Approximate values from a learned model for known or invented materials (not simulated directly).

EuAu intermetallic (space group Pnma) by ML-r2SCAN meta-GGA -> hydrostatic bulk modulus 52 GPa
Ta6MnRu intermetallic (space group I4/mmm) by ML-r2SCAN meta-GGA -> hydrostatic bulk modulus 230 GPa
Zr4AuGa3 intermetallic (space group Pmm2) by ML-r2SCAN meta-GGA -> hydrostatic bulk modulus 126 GPa
europium rhodium aluminum boride EuRhAl4B2 (space group P4/mmm) by ML-r2SCAN meta-GGA -> hydrostatic bulk modulus 120 GPa
BaYV (space group I4mm) by ML-r2SCAN meta-GGA -> hydrostatic bulk modulus 26 GPa
C6H6DyNO8S (space group P-1) by ML-r2SCAN+rVV10 -> hydrostatic bulk modulus 33 GPa
C7H8CuIN2Cl (space group P-1) by ML-r2SCAN+rVV10 -> hydrostatic bulk modulus 12 GPa
RhSeZn (space group P4/nmm) by ML-r2SCAN meta-GGA -> hydrostatic bulk modulus 91 GPa
ZnMo (space group C2/m) by ML-r2SCAN meta-GGA -> hydrostatic bulk modulus 165 GPa
La2FePt3Ga4 intermetallic (space group P-4m2) by ML-r2SCAN meta-GGA -> hydrostatic bulk modulus 115 GPa
samarium nickel antimonide SmNi4Sb12 (space group Im-3) by ML-r2SCAN meta-GGA -> hydrostatic bulk modulus 83 GPa
Ta2CrRh intermetallic (space group P4/mmm) by ML-r2SCAN meta-GGA -> hydrostatic bulk modulus 243 GPa